Throughout this document, values are a machine-learned model's estimates of what the named functional would produce, not calculations or measurements. Some random noise has been added.

The estimated DFT-r2SCAN prediction for the interfacial segregation energy of the Hf_i defect at the interface of AuAl₂ on Si(001) (remark: an idealized interface) is -2.1 eV.
Estimated best-site segregation energy for the Cu_i defect at the interface of Pt₃Ga on Si(001) (remark: an idealized interface) (estimated DFT-r2SCAN): -1.84 eV.
For the interfacial segregation energy of a single Fe interstitial located at the Ge(110)/Zr₅Ge₃ boundary (remark: an idealized interface), estimated DFT-r2SCAN yields -3.6 eV.
Based on estimated DFT-r2SCAN, the interface segregation energy (lowest-energy interface site minus semiconductor bulk site) for amorphous La₀.₆Al₀.₄O₁.₅ on Ge(001) with a single Ag interstitial at the interface (remark: an idealized interface; a learned potential made the glass) is estimated at -1.9 eV.
The estimated DFT-r2SCAN result for the segregation energy (energy change on moving the dopant from inside the semiconductor to its most stable interface site) of a single Ni interstitial at the Cr₃Si/Si(110) interface (remark: an idealized interface) is about -2.2 eV.
The estimated DFT-r2SCAN best-site segregation energy for the Sr₅Ge₃/SiGe(001) heterointerface hosting the Bi-on-Si substitution (remark: an idealized interface) is -0.77 eV.
Method: estimated DFT-r2SCAN; property: segregation energy per dopant atom; structure: Mg on the Si sublattice where Er₅Si₃ meets Si(111) (remark: an idealized interface); value: -2.7 eV.
Turning to an extra Mo atom between lattice sites located at the SiGe(001)/amorphous Nb₀.₉Ti₀.₁O₂.₄₅ boundary (remark: an idealized interface; a learned potential made the glass), the estimated DFT-r2SCAN interface segregation energy (lowest-energy interface site minus semiconductor bulk site) amounts to about -0.8 eV.
System: a single vanadium interstitial at the Ge(111) face beneath a layer of NbO (remark: an idealized interface); functional: estimated DFT-r2SCAN; interfacial segregation energy: -4.0 eV.
Estimated interfacial segregation energy for substitutional Mg on the Si site at the Si(111) face beneath a layer of Sc₂Pt (remark: an idealized interface) (estimated DFT-r2SCAN): -1.53 eV.
The entry for the W (bcc)/Si(001) heterointerface hosting the Ti interstitial (remark: an idealized interface) records the estimated DFT-r2SCAN segregation energy per atom (most stable interface position minus a position inside the semiconductor) as -2.32 eV.
For the interface segregation energy (lowest-energy interface site minus semiconductor bulk site) for In substituting for Si at the interface between FeB₄ (relaxed from COD 1512396) and SiGe(001) (remark: an idealized interface), the estimated DFT-r2SCAN value is -1.4 eV.
For a system consisting of an extra Zr atom between lattice sites at the interface of Os on Si(001) (remark: an idealized interface), the estimated DFT-r2SCAN solute segregation energy (energy with the dopant at its preferred interface site less that with it in the semiconductor) is -3.1 eV.
The value we adopt for the estimated DFT-r2SCAN segregation energy (energy change on moving the dopant from inside the semiconductor to its most stable interface site) of interstitial N at the buried interface of Bi-covered Si(001) (remark: an idealized interface) is -1.56 eV.
For the segregation energy per atom (most stable interface position minus a position inside the semiconductor) for the Hf₃Si₂ (U3Si2 type)/Si(111) heterointerface hosting the Al_Si substitutional defect (remark: an idealized interface), the estimated DFT-r2SCAN value is about -1.7 eV.
[estimated DFT-r2SCAN] The best-site segregation energy (interface minus semiconductor interior) for one Se atom in place of a host Si atom where Mo₃Ge (A15) meets Si(111) (remark: an idealized interface) is about -2.11 eV.
